Formula  Space group  Functional  Hole effective mass [m_e]
MgNaBS3  C2/m  ML-r2SCAN  1.34
Lu2SrS4  I-42d  ML-r2SCAN  1.03
NiNaPO4  Pnma  ML-r2SCAN+U  5.0
CsCu2F5  P21/c  ML-r2SCAN  17.4
TlCoCl4  C2/c  ML-r2SCAN+U  2.41
MgCsSbS3  Cmc21  ML-r2SCAN+rVV10  1.53
Ba3P2Se6  R-3m  ML-r2SCAN+rVV10  1.06
Rb2UO2Cl4·2H2O  P-1  ML-r2SCAN  10.6
AgAcCaPo2Te5  P21/m  ML-r2SCAN+rVV10  0.43
WHfBa2O6  Fm-3m  ML-r2SCAN+U  2.38
Rb2Te2  P63/mmc  ML-r2SCAN+rVV10  1.33
BaV2O10P2  P21/c  ML-r2SCAN+U  16.1